Within ML-r2SCAN, Hf3Zr2Se3S2 in C2 is found to have an absorption cross section per particle volume (C_abs/V) for a small sphere immersed in water, 400 to 700 nm of 18.2 μm²/μm³. Within ML-r2SCAN, BaAgZn2Ga in Imm2 is found to have an absorption cross section per particle volume (C_abs/V) for a small sphere immersed in water, 400 to 700 nm of 21.0 μm²/μm³. Within ML-r2SCAN, Pt2Sn3AgCa2 in I4/mcm, no. 140 is found to have an absorption cross section per particle volume (C_abs/V) for a small sphere immersed in water, 400 to 700 nm of 18.7 μm²/μm³. Ti4C2SbP in P-6m2, no. 187 was studied in ML-r2SCAN, where its absorption cross section per particle volume (C_abs/V) for a small sphere immersed in water, 400 to 700 nm equals 15.7 μm²/μm³. ZrRhS4 in C2/m was studied in ML-r2SCAN+rVV10, where its absorption cross section per particle volume (C_abs/V) for a small sphere immersed in water, 400 to 700 nm equals 9.9 μm²/μm³. Within ML-r2SCAN, Nb3Pd4 in P6/mmm is found to have an absorption cross section per particle volume (C_abs/V) for a small sphere immersed in water, 400 to 700 nm of 11.9 μm²/μm³. Cu7Pt2Ba3 in P1, no. 1 was studied in ML-r2SCAN, where its absorption cross section per particle volume (C_abs/V) for a small sphere immersed in water, 400 to 700 nm equals 19.9 μm²/μm³. Rh2Mo4V5Nb5Ta4 in R3m, no. 160 was studied in ML-r2SCAN, where its absorption cross section per particle volume (C_abs/V) for a small sphere immersed in water, 400 to 700 nm equals 10.4 μm²/μm³. Sr2TiV12O23 in P63/mmc was studied in ML-r2SCAN, where its absorption cross section per particle volume (C_abs/V) for a small sphere immersed in water, 400 to 700 nm equals 6.91 μm²/μm³. Within ML-r2SCAN+rVV10, La4CaTe5 in P-3m1, no. 164 is found to have an absorption cross section per particle volume (C_abs/V) for a small sphere immersed in water, 400 to 700 nm of 14.6 μm²/μm³. Sc4AgPt3Ba2 in P-4m2, no. 115 was studied in ML-r2SCAN, where its absorption cross section per particle volume (C_abs/V) for a small sphere immersed in water, 400 to 700 nm equals 26.5 μm²/μm³. Sr2SiTe4As8Au6 in I-42m, no. 121 was studied in ML-r2SCAN+rVV10, where its absorption cross section per particle volume (C_abs/V) for a small sphere immersed in water, 400 to 700 nm equals 13.3 μm²/μm³. Within ML-r2SCAN+rVV10, HfTb3S6 in Pnnm, no. 58 is found to have an absorption cross section per particle volume (C_abs/V) for a small sphere immersed in water, 400 to 700 nm of 3.08 μm²/μm³. Within ML-r2SCAN, Sn5Sc3Y9La3 in R3m, no. 160 is found to have an absorption cross section per particle volume (C_abs/V) for a small sphere immersed in water, 400 to 700 nm of 17.6 μm²/μm³. GaAgY in P63/mmc, no. 194 was studied in ML-r2SCAN, where its absorption cross section per particle volume (C_abs/V) for a small sphere immersed in water, 400 to 700 nm equals 25.3 μm²/μm³. Within ML-r2SCAN, Au3MoFe2In3 in F-43m, no. 216 is found to have an absorption cross section per particle volume (C_abs/V) for a small sphere immersed in water, 400 to 700 nm of 13.3 μm²/μm³.